Estimated by a model fitted to DFT

{"compound": "monoclinic hafnium oxide", "space_group": "P21/c, No. 14", "system": "P_Hf–Si_Hf center", "method": "ML-hybrid DFT (HSE06)", "binding energy (positive if they attract) (P_Hf(-3) + Si_Hf(-1) → P_Hf–Si_Hf(-4)) [eV]": 0.28}
{"compound": "4H-silicon carbide", "system": "P_Si–Pt_Si center", "method": "ML-estimated hybrid DFT (HSE06)", "binding energy (positive if they attract) (Fermi level at the conduction band's bottom) [eV]": 1.27}
{"compound": "cassiterite (tin dioxide)", "system": "Ti_Sn–F_i center", "method": "surrogate hybrid DFT (HSE06)", "binding energy (positive if they attract) (Ti_Sn(0) + F_i(0) → Ti_Sn–F_i(0)) [eV]": 0.55}
{"compound": "alpha-Al2O3", "space_group": "R-3c", "system": "As on Al's site next to interstitial O", "method": "surrogate hybrid DFT (HSE06)", "binding energy (positive if they attract) (As_Al(0) + O_i(0) → As_Al–O_i(0)) [eV]": 2.22}
{"compound": "zinc-blende GaP", "space_group": "F-43m", "system": "S on P's site next to Se on P's site", "method": "estimated hybrid DFT (HSE06)", "binding energy (positive if they attract) (S_P(+1) + Se_P(+1) + 2 e⁻ → S_P–Se_P(0)) [eV]": -0.23}
{"compound": "silicon", "system": "Cr_i–K_i center", "method": "surrogate hybrid DFT (HSE06)", "binding energy (positive if they attract) (Cr_i(0) + K_i(+1) → Cr_i–K_i(+1)) [eV]": 0.31}
{"compound": "wurtzite GaN", "space_group": "P63mc", "system": "Re on Ga's site next to Sn on Ga's site", "method": "ML-hybrid DFT (HSE06)", "binding energy (positive if they attract) (Re_Ga(0) + Sn_Ga(+1) → Re_Ga–Sn_Ga(+1)) [eV]": 0.05}
{"compound": "β-gallium oxide", "space_group": "C2/m, No. 12", "system": "Zr_Ga–K_i center", "method": "estimated hybrid DFT (HSE06)", "binding energy (positive if they attract) (between neutral defects) [eV]": -0.35}
{"compound": "aluminum nitride", "system": "Mn_Al–Zr_Al center", "method": "estimated hybrid DFT (HSE06)", "binding energy (positive if they attract) (Mn_Al(+1) + Zr_Al(+1) → Mn_Al–Zr_Al(+2)) [eV]": -0.34}
{"compound": "ZrSiO4", "space_group": "I41/amd", "system": "Al on Zr's site next to Sb on Zr's site", "method": "ML-hybrid DFT (HSE06)", "binding energy (positive if they attract) (Fermi level at mid-gap) [eV]": 0.39}
{"compound": "m-zirconia", "system": "Nb_Zr–Co_i center", "method": "ML-hybrid DFT (HSE06)", "binding energy (positive if they attract) (Nb_Zr(+1) + Co_i(+2) → Nb_Zr–Co_i(+3)) [eV]": -0.3}
{"compound": "zinc-blende GaAs", "space_group": "F-43m", "system": "F on As's site next to interstitial Li", "method": "ML-predicted hybrid DFT (HSE06)", "binding energy (positive if they attract) (F_As(0) + Li_i(+1) → F_As–Li_i(+1)) [eV]": 0.53}